# A fitted model's guesses for possibly hypothetical materials (not calculations)

With ML-r²SCAN, we obtain for B2 YAl(221) a vacuum work function of 3.37 eV. Calculations on a neutral Ru-site vacancy in orthorhombic Ru3O8 (ruthenium oxide) in Pbam (ruthenium-rich environment) with ML-r²SCAN+U yield an E_form of 5.66 eV.